| Compound | Space group | Method | Result |
|---|---|---|---|
| Ca2ScGaO5 | Ima2, orthorhombic | ML-hybrid DFT (HSE06) | optical permittivity ε_opt 3.5 |
| Dy2ZrS5 | Pnma, orthorhombic | ML-DFT (r2SCAN) | optical permittivity ε_opt 8 |
| RbAs4F13 | I-4, tetragonal | ML-DFT (r2SCAN) | optical permittivity ε_opt 2.3 |
| BaGa2Se4 | Cccm, orthorhombic | ML-r2SCANh | optical permittivity ε_opt 5.3 |
| BaWMoO8 | P3m1, trigonal | ML-hybrid DFT (HSE06) | optical permittivity ε_opt 3.5 |
| Cs4Rb4GeGa6In5 | R-3, rhombohedral | ML-DFT (r2SCAN) | electronic dielectric permittivity εel (r2SCAN meta-GGA) 10 |
| AgInTeS | I212121 | ML-hybrid DFT (HSE06) | optical permittivity ε_opt 7.3 |
| Rb5La4Si4O16F | I-4, tetragonal | ML-hybrid DFT (HSE06) | optical permittivity ε_opt 3.0 |
| SrZn(O2)2 | C2/m | ML-HSE06, on the structure from r2SCAN | ε∞ (HSE06) 3.0 |
| Sr2YAg5S6 | C2/m | ML-DFT (r2SCAN) | optical permittivity ε_opt 6.4 |
| LiCaP | Pnma, orthorhombic | ML-DFT (r2SCAN) | electronic dielectric permittivity εel (r2SCAN meta-GGA) 7.1 |
| SrCrF5 | P31c, trigonal | ML-DFT (r2SCAN) | electronic dielectric permittivity εel (r2SCAN meta-GGA) 2.2 |
| Ca6HfO8 | Fm-3m | ML-hybrid DFT (HSE06) | optical permittivity ε_opt 3.2 |
| MnTiSb2O8 | Cmmm | ML-hybrid DFT (HSE06) | optical permittivity ε_opt 4.5 |
| BaAg2TiSe3O | P1, triclinic | ML-r2SCAN and r2SCAN+rVV10 | optical permittivity ε_opt 7.2 |
| Ca2InAlS5 | Cmc21 | ML-DFT (r2SCAN) | optical permittivity ε_opt 5.5 |
| Na3CoO4 | Pmn21, orthorhombic | ML-DFT (r2SCAN) | optical permittivity ε_opt 3.6 |
| AgPF6 | P-31c | ML-DFT (r2SCAN) | optical permittivity ε_opt 2.1 |
| YPm3O6 | Ia-3, cubic | ML-DFT (r2SCAN) | electronic dielectric permittivity εel (r2SCAN meta-GGA) 3.9 |
| LiAg2VS4 | I-42m, tetragonal | ML-hybrid DFT (HSE06) | optical permittivity ε_opt 6.5 |
| HfGeO4 | Pmn21, orthorhombic | ML-DFT (r2SCAN) | optical permittivity ε_opt 4.3 |
| Cd4Ta2O9 | P-3c1, trigonal | ML-DFT (r2SCAN) | electronic dielectric permittivity εel (r2SCAN meta-GGA) 4.5 |
| Zr2Si2Ge2O11 | Cc | ML-PBEsol+U | optical permittivity ε_opt 3.8 |
| BaNbTaO6 | Cc, monoclinic | ML-DFT (r2SCAN) | electronic dielectric permittivity εel (r2SCAN meta-GGA) 4.3 |